# Approximate values from a learned model for materials that may not exist (not first-principles results)

Calculations on the In0.25Al0.125Ga0.625As/GaAs1−xPx (x = 0.375) heterojunction on GaAs(001) with ML-HSE06 with spin–orbit coupling yield an estimated Eg(second layer) of 1.6 eV.